Surrogate-model predictions

Compound & Theory & Remark & Work of separation [J/m²] \\
\hline
orthorhombic PtO$_{2}$(110)/matlockite-type BaHCl(001) stack & estimated r²SCAN+rVV10 & - & 0.96 \\
cubic CdTe(111)A/high-temperature hexagonal BaAl$_{2}$O$_{4}$(0001) stack & estimated r²SCAN+rVV10 & - & 0.76 \\
P6/mmm CoSn(10-10) on Cmcm Ca3VN3(010) & estimated r²SCAN+rVV10 & this method failed a lab check: work of separation & 1.52 \\
tetragonal CuAl$_{2}$(110)/cubic TiRu(100) stack & estimated r²SCAN+rVV10 & - & 5.01 \\
P-3m1 BaMg2Sb2(0001) on R-3m UO2F2(0001) & estimated r²SCAN+rVV10 & - & 0.65 \\
SrO-terminated SrTiO$_{3}$(001) (cubic perovskite type)–Ti(0001) interface & estimated r²SCAN+rVV10 & this method failed a lab check: a work of adhesion's change between two substrates & 1.62 \\
WSi$_{2}$(001) (molybdenum disilicide type)–Mg(0001) interface & estimated r²SCAN+rVV10 & this method has passed no lab check, and failed one on pairs that react & 2.12 \\
FeB-type TiB(001)/cubic ScNiBi(110) stack & estimated r²SCAN+rVV10 & this method failed a lab check: work of separation & 3.21 \\
monoclinic CuAl(11$\bar{2}$)/tetragonal BaNb$_{4}$O$_{6}$(100) stack & estimated r²SCAN+rVV10 & - & 2.23 \\
inverse perovskite Ti$_{3}$AlN(100)/tetragonal BaNb$_{4}$O$_{6}$(100) stack & estimated r²SCAN+rVV10 & - & 4.43 \\
cubic HoTl(100)/cubic AlP(100) stack & estimated r²SCAN+rVV10 & this method failed a lab check: work of separation & 2.73 \\
Pm-3m YbHg(111) on P63/mmc Ta2GaC(0001) & estimated r²SCAN+rVV10 & - & 2.59 \\